Estimates for ideal, clean interfaces

1. SrCN2 (01-12)/ZnSnP2 (110) interface: surrogate r2SCAN+rVV10 work of separation 0.93 J/m²
2. CrB4 (101)/LuPd (100) interface: surrogate r2SCAN+rVV10 work of separation 3.6 J/m²